Rough figures, taken from calculations and perturbed at random.

The short answer is that the approximate HSE06 with spin–orbit coupling barrier height for holes going from InP to In₀.₇₅Ga₀.₂₅As₀.₃₁₂₅P₀.₆₈₇₅ for InP/In₀.₇₅Ga₀.₂₅As₀.₃₁₂₅P₀.₆₈₇₅, coherently strained to (001)-oriented InP is about -0.2 eV.
Next is the Fᵢ-Sn_Si complex in quartz (SiO₂) (P3₂21) (remark: Sn_Si–F_i(+1) can rearrange into a lower defect; Sn_Si–F_i can rearrange into a lower defect; the host may rearrange around Sn_Si–F_i(+1)), where approximate PBE0 puts the trap level Et − Ev (1+/0) at 1.4 eV.
Result for the copper interstitial at the interface between Al₀.₅Ga₀.₅As and the GaAs(001) substrate (2D concentration of 1.56×10¹⁴ atoms per cm²), approximate hybrid DFT (HSE06) level, relative energy of an interstitial in the bulk of Al₀.₅Ga₀.₅As (main interface site as zero): about 0.00 eV.
Evaluating the p-type Schottky barrier for a-HfO₂ with a crystalline Ti₃TaN₄ overlayer, with 2 O/nm² at the interface (remark: a learned potential made the glass; doubtful) with approximate r²SCAN with HSE06 band edges gives 4.30 eV.
The approximate DFT (r2SCAN) number for the Em (3D, upper bound) of H diffusing interstitially in bulk 2H-MoS₂ (-1 charge state) is about 1.0 eV.
The approximate hybrid DFT (HSE06) number for the 3D migration energy barrier Em of migration of the P_Te–v_Te pair in zinc-blende ZnTe (+1 charge state) is about 2.6 eV.
Approximate r²SCAN+rVV10 with HSE06 band edges | WTeSe/MoₓW₁₋ₓTe₂ (x = 0.5) bilayer (remark: this method failed a lab check: barrier for holes) | barrier height for holes going from Mo₀.₅W₀.₅Te₂ to WTeSe | about 0.5 eV
Estimated W_sep (unrelaxed) for a-ZrO₂ with a crystalline Pt₃Mo overlayer, with 4.5 O/nm² at the interface (remark: a learned potential made the glass) (approximate DFT (r2SCAN)): about 3.22 J/m².
For the Y_Zr-Sc_Zr complex in baddeleyite (ZrO₂), we find the approximate DFT (r2SCAN) lowest energy found at a separation of 4.56 Å relative to the nearest-neighbor pair (charge state -2) to be -0.10 eV.
Applied to the Mg_Zr-C_O complex in monoclinic ZrO₂, approximate DFT (r2SCAN) gives the trap level Et − Ev (0/2−) as about 2.96 eV.
The table lists the approximate r²SCAN (Ansatz, on VASP's structure, spin orbit: False) n-SBH change for the antimony impurity occupying silicon site 1 in plane 4, surrounded by 4 Si, at an amorphous Mo₀.₃₃Si₀.₆₇ contact on silicon (sample 2) as about -0.8 eV.
